Machine-learning estimates, not calculations

compound	method	remark	work of separation [J/m²]
face-centered cubic Al(111)/hexagonal BaAg5(0001) stack	surrogate r²SCAN+rVV10	-	1.88
NaCl-type InTe(100)/rhombohedral KPrO2(0001) stack	surrogate r²SCAN+rVV10	this method failed a lab check: work of separation	0.41
tetragonal MnPd(101)/TiAl3-type NbGa3(112) stack	surrogate r²SCAN+rVV10	-	2.97
B2 PrHg(110)/α-CaF2(110) stack	surrogate r²SCAN+rVV10	this method failed a lab check: work of separation	1.1
P63/mmc Cr2AlC(10-10) on Fm-3m LiI(100)	surrogate r²SCAN+rVV10	this method failed a lab check: work of separation	0.32
CrB-type NiB(010)/hexagonal MoSe2(0001) stack	surrogate r²SCAN+rVV10	this method failed a lab check: work of separation	0.79
rhombohedral KNdTe2(10-14)/cubic K2SnCl6(110) stack	surrogate r²SCAN+rVV10	-	0.34
orthorhombic Pd3Te2(021)/tetragonal PaAs2(001) stack	surrogate r²SCAN+rVV10	-	1.48
orthorhombic Pd3S(001)/cubic LuS(100) stack	surrogate r²SCAN+rVV10	-	2.51
monoclinic Ni5Ge3(100)/cubic Sc3InN(110) stack	surrogate r²SCAN+rVV10	-	3
La(001) on a SrO(110) substrate	surrogate r²SCAN+rVV10	this method failed a lab check: a work of adhesion's change between two substrates	1.51
cubic FeNi3(111)/cubic Pd13Te3(111) stack	surrogate r²SCAN+rVV10	-	3.17